Learned estimates of DFT results for possibly hypothetical materials:

We ran ML-DFT (r2SCAN) on LaIr4In6 (I-42m) and found that its unscreened plasma energy of free electrons is 2.34 eV. We ran ML-DFT (r2SCAN) on Sm₂Co₂TeC (P4/mbm) and found that its states at Fermi level is 0.341 per eV per atom. We ran ML-r2SCAN with HSE06 band edges on W substituting for Nb in BaNbTaO₆ (P3̄1c) (at the allowed chemical potentials that minimize its formation energy) (remark: further charges may be stable) and found that its formation energy with Fermi level at valence band top (charge -1) is 4.79 eV. We ran ML-DFT (r2SCAN) on VNb₂ (Fddd) and found that its reflectance (450 nm) is 56.4 %. We ran ML-DFT (r2SCAN) on Ni4CuZn7 (P-1) and found that its lowest plasmon is 13.6 eV. When LaPt₃P (P4/nmm) is calculated with ML-DFT (r2SCAN), the transverse sound speed is 2.23 km/s. We ran ML-DFT (r2SCAN) on Y₂Au₄CuGe₃ (P4̄m2) and found that its lowest plasma frequency is 4.10 eV. We ran ML-DFT (r2SCAN) on lanthanum fluoride sulfide (LaSF) (P6̄m2) and found that its largest harvesting figure is 8.35 GPa. When Ca₈Mg₂NiPt (Imm2) is calculated with ML-DFT (r2SCAN), the interband ε2 (1.25 eV) is 19.0. We ran ML-DFT (r2SCAN) on neodymium oxide bromide (NdOBr) (P4/nmm) (300 K) and found that its lattice thermal conductivity (c) is 1.43 W/(m K). When Ir2Mo4N3 (P63/mmc) is calculated with ML-DFT (r2SCAN), the cohesive energy is 6.09 eV/atom. We ran ML-r2SCAN+rVV10 on zirconium(III) chloride (ZrCl₃) (P6₃/mcm) and found that its elastic constant (C12) is 8 GPa.